Machine-learning estimates, not calculations

Q: What does ML-hybrid DFT (HSE06) give for C on O's site next to interstitial Co in monoclinic HfO2 (P21/c)?
A: The binding energy of the complex for (C_O–Co_i)³⁺ formed from C_O¹⁺ + Co_i²⁺ (> 0 is attractive) is 0.91 eV.

Q: What does ML-estimated hybrid DFT (HSE06) give for selenium substituting for sulfur next to aluminum substituting for molybdenum (Se_S–Al_Mo) in molybdenite (molybdenum disulphide) (P6_3/mmc)?
A: The binding energy of the complex for neutral pair from neutral constituents (> 0 is attractive) is 0.05 eV.

Task: estimate the ML-predicted hybrid DFT (HSE06) result for Ga on Zr's site next to a vacancy of Zr in monoclinic ZrO2 (P21/c).
Answer: binding energy of the complex for Fermi energy at the conduction band edge (> 0 is attractive) -0.16 eV

Q: What does surrogate hybrid DFT (HSE06) give for nitrogen substituting for oxygen next to iron substituting for aluminum (N_O–Fe_Al) in alpha-aluminum oxide (R-3c)?
A: The binding energy of the complex for (Fe_Al–N_O)²⁺ formed from Fe_Al⁰ + N_O²⁺ (> 0 is attractive) is 0.81 eV.

Q: What does ML-hybrid DFT (HSE06) give for molybdenum substituting for gallium next to copper substituting for gallium (Mo_Ga–Cu_Ga) in zinc-blende gallium arsenide (F-43m)?
A: The binding energy of the complex for (Cu_Ga–Mo_Ga)⁰ formed from Cu_Ga¹⁻ + Mo_Ga¹⁺ (> 0 is attractive) is 0.82 eV.

Q: What does surrogate hybrid DFT (HSE06) give for the fluorine interstitial next to molybdenum substituting for tungsten (F_i–Mo_W) in 2H-tungsten diselenide?
A: The binding energy of the complex for Fermi energy at mid-gap (> 0 is attractive) is -0.08 eV.

Q: What does ML-predicted hybrid DFT (HSE06) give for yttrium substituting for boron next to tin substituting for boron (Y_B–Sn_B) in cubic boron arsenide (F-43m)?
A: The binding energy of the complex for neutral pair from neutral constituents (> 0 is attractive) is -0.14 eV.

Q: What does surrogate hybrid DFT (HSE06) give for carbon substituting for oxygen next to beryllium substituting for magnesium (C_O–Be_Mg) in cubic magnesium oxide (Fm-3m)?
A: The binding energy of the complex for neutral pair from neutral constituents (> 0 is attractive) is 1.07 eV.

Q: What does estimated hybrid DFT (HSE06) give for the hydrogen interstitial next to zirconium at a substitutional site (H_i–Zr_Si) in diamond cubic silicon?
A: The binding energy of the complex for neutral pair from neutral constituents (> 0 is attractive) is 0.38 eV.

Task: estimate the surrogate hybrid DFT (HSE06) result for Te on P's site next to a vacancy of In in zinc-blende InP (F-43m).
Answer: binding energy of the complex for neutral pair from neutral constituents (> 0 is attractive) 1.89 eV

Task: estimate the ML-predicted hybrid DFT (HSE06) result for lithium substituting for gallium next to bromine substituting for oxygen (Li_Ga–Br_O) in β-gallium(III) oxide (C2/m).
Answer: binding energy of the complex for (Br_O–Li_Ga)⁰ formed from Br_O¹⁺ + Li_Ga¹⁻ (> 0 is attractive) 1.47 eV

Task: estimate the ML-predicted hybrid DFT (HSE06) result for Br on Si's site next to Se on Ge's site in zinc-blende SiGe (F-43m) (an ordered alloy).
Answer: binding energy of the complex for (Br_Si–Se_Ge)⁰ formed from Br_Si⁰ + Se_Ge⁰ (> 0 is attractive) 1.68 eV

Task: estimate the estimated hybrid DFT (HSE06) result for Ba on Ga's site next to interstitial Li in wurtzite GaN (P63mc).
Answer: binding energy of the complex for (Ba_Ga–Li_i)⁰ formed from Ba_Ga¹⁻ + Li_i¹⁺ (> 0 is attractive) 0.78 eV

Task: estimate the surrogate hybrid DFT (HSE06) result for sulfur substituting for oxygen next to lithium substituting for silicon (S_O–Li_Si) in low quartz (silica).
Answer: binding energy of the complex for (Li_Si–S_O)³⁻ formed from Li_Si³⁻ + S_O⁰ (> 0 is attractive) 0.96 eV

Q: What does ML-estimated hybrid DFT (HSE06) give for Cu on Ti's site next to Mo on Ti's site in rutile TiO2 (P42/mnm)?
A: The binding energy of the complex for (Cu_Ti–Mo_Ti)¹⁺ formed from Cu_Ti¹⁻ + Mo_Ti²⁺ (> 0 is attractive) is 0.37 eV.

Q: What does ML-estimated hybrid DFT (HSE06) give for the lithium interstitial next to hafnium substituting for silicon (Li_i–Hf_Si) in β-silicon nitride?
A: The binding energy of the complex for (Hf_Si–Li_i)¹⁺ formed from Hf_Si⁰ + Li_i¹⁺ (> 0 is attractive) is 0.24 eV.